Approximate values from a learned model for materials that may not exist.

When Mg7Ca3O10 [Pmmn] is calculated with ML-r²SCAN, without spin-orbit coupling, over all directions, the average electron effective mass is 0.5 mₑ.

When a neutral S monovacancy in MnIn2Ti2S6 [Pmm2] (S-rich chemical potentials) is calculated with ML-r²SCAN+rVV10, the defect formation enthalpy ΔH_f is 2.4 eV.

We ran ML-r2SCAN on LiGaTi2O6 [R3] and found that its hole mass is 4 mₑ.

When InIr [Pnma] is calculated with ML-r2SCAN, the electron-phonon resistivity at 300 K is 23 micro-ohm cm.